Machine-learning estimates, not calculations

ML-HSE06 gives strontium substituting for boron adjacent to interstitial iron ($\mathrm{Sr_{B}}$–$\mathrm{Fe_{i}}$) in h-BN (P6$_3$/mmc, hexagonal) a complex binding energy (neutral pair from neutral constituents, energy released on pairing) of 4 eV.

estimated HSE06 predicts that boron substituting for zirconium adjacent to magnesium substituting for zirconium (BZr–MgZr) in monoclinic ZrO$_2$ has a complex binding energy (neutral pair from neutral constituents, energy released on pairing) of 1.28 eV.